Al$_{3}$CeN [P4mm, no. 99] by ML-r2SCAN → ΔH$_{f}$ -0.8 eV per atom
MgTeF6 [R-3] by ML-r2SCAN → ΔH$_{f}$ -2.7 eV per atom
Ba$_{2}$F$_{4}$La$_{3}$ [Fmmm, no. 69] by ML-r2SCAN → ΔH$_{f}$ -2.6 eV per atom
Al$_{7}$KO$_{48}$W$_{12}$ [P1, no. 1] by ML-r2SCAN → ΔH$_{f}$ -2.5 eV per atom